Surrogate-model predictions

Calculations on a nearest-neighbor Pd_{Si}–Mn_{i} pair in diamond cubic silicon with ML-estimated HSE06 hybrid DFT (remark: shallow levels aren't counted) yield a double donor level (2+/+) above Ev of 0.04 eV.
With ML-estimated HSE06 hybrid DFT, we obtain for a nearest-neighbor As_{N}–Y_{Al} pair in wurtzite aluminum nitride [P63mc] (remark: shallow levels aren't counted) a double donor level (2+/+) below Ec of 4.58 eV.
With estimated HSE06 hybrid DFT, we obtain for a nearest-neighbor B_{Hf}–N_{i} pair in monoclinic hafnia [P21/c] a binding energy for Fermi level at the conduction band minimum (isolated defects minus complex) of -0.03 eV.
Calculations on V_{O}-mediated Br_{O} diffusion in zircon-type ZrSiO4 [I41/amd] (triply positive) with ML-r2SCAN meta-GGA yield a migration barrier of 2.79 eV.
With ML-estimated HSE06 hybrid DFT, we obtain for a nearest-neighbor Ca_{Y}–P_{Y} pair in C-type yttria (remark: shallow levels aren't counted) a transition level (-/3-) above Ev of 4.94 eV.
With estimated HSE06 hybrid DFT, we obtain for a nearest-neighbor Cd_{Al}–Mg_{Al} pair in θ-aluminum oxide (remark: shallow levels aren't counted) a double acceptor level (-/2-) above Ev of 1.71 eV.
Calculations on a nearest-neighbor C_{N}–Ca_{Ga} pair in wurtzite gallium(III) nitride with surrogate HSE06 hybrid DFT (remark: shallow levels aren't counted) yield an acceptor level (0/-) above Ev of 0.84 eV.
Calculations on C on Ga's site next to Hf on Ga's site in β-Ga2O3 [C2/m] with ML-HSE06 hybrid DFT yield a binding energy for neutral defects (isolated defects minus complex) of 0.39 eV.
Calculations on a nearest-neighbor Be_{In}–Fe_{In} pair in bixbyite indium(III) oxide [Ia-3] with ML-predicted HSE06 hybrid DFT (remark: shallow levels aren't counted) yield an acceptor level (0/-) above Ev of 1.4 eV.
Calculations on a nearest-neighbor Na_{Zn}–F_{i} pair in wurtzite zinc(II) oxide with ML-estimated HSE06 hybrid DFT yield a binding energy for Na_{Zn}⁻ + F_{i}⁰ -> (Na_{Zn}–F_{i})⁻ (isolated defects minus complex) of 0.74 eV.
Calculations on a nearest-neighbor Ca_{Si}–P_{Si} pair in orthorhombic disilicon dinitride oxide [Cmc21] with ML-HSE06 hybrid DFT (remark: shallow levels aren't counted) yield a donor level (+/0) above Ev of 1.04 eV.
Calculations on a nearest-neighbor Co_{i}–Mn_{i} pair in 4H-silicon carbide with ML-estimated HSE06 hybrid DFT yield a binding energy for Co_{i}²⁺ + Mn_{i}²⁺ -> (Co_{i}–Mn_{i})⁴⁺ (isolated defects minus complex) of -1.06 eV.
Calculations on a nearest-neighbor W_{Hf}–Li_{i} pair in monoclinic HZO [Pc] (modeled as an ordered alloy) with ML-predicted HSE06 hybrid DFT (remark: shallow levels aren't counted) yield a triple donor level (3+/2+) above Ev of 3 eV.
With ML-estimated HSE06 hybrid DFT, we obtain for a nearest-neighbor Hf_{In}–Nb_{Zn} pair in monoclinic IGZO [P2/m] (modeled as an ordered alloy) a binding energy for Hf_{In}⁺ + Nb_{Zn}⁺ -> (Hf_{In}–Nb_{Zn})²⁺ (isolated defects minus complex) of -0.11 eV.
Calculations on Al on Ge's site next to S on O's site in rutile GeO2 [P42/mnm] with ML-HSE06 hybrid DFT yield a binding energy for Al_{Ge}⁻ + S_{O}⁺ -> (Al_{Ge}–S_{O})⁰ (isolated defects minus complex) of 0.61 eV.
Calculations on a nearest-neighbor Ca_{W}–Ti_{W} pair in 2H-tungsten disulphide with estimated HSE06 hybrid DFT yield a binding energy for neutral defects (isolated defects minus complex) of 0.86 eV.